amorphous Ge37As21Se26Zn16
functional: ML-r²SCAN+rVV10
remark: a learned potential made the glass
density: 5.00 g/cm3

aluminum tin gallium oxide glass (Al₀.₅₂Sn₀.₄Ga₀.₀₈O₁.₇)
functional: ML-r²SCAN+rVV10
remark: a learned potential made the glass
density: 5.02 g/cm3